ML-HSE06 gives GeMo3S8 [No. 166] an estimated E_gap of 0.1 eV.
ML-HSE06 predicts that Cs2O4ZnZr [No. 121] has an estimated E_gap of 5.0 eV.
ML-HSE06 predicts that La7SbSe5 [Cmcm] has an estimated E_gap of 0.0 eV.
ML-HSE06 predicts that CsF13NaSc3Tl2 [No. 2] has an estimated E_gap of 6.3 eV.
ML-HSE06 gives Cl6GeSn2 [No. 12] an estimated E_gap of 3.3 eV.
ML-HSE06 gives CaMoO6PbSr [No. 7] an estimated E_gap of 3.0 eV.
ML-HSE06 gives Co(C4H6N8)(N3)2 [No. 2] an estimated E_gap of 3.5 eV.
ML-G0W0 with spin-orbit coupling gives O7Sn2Sr3 [No. 36] an estimated E_gap of 4.8 eV.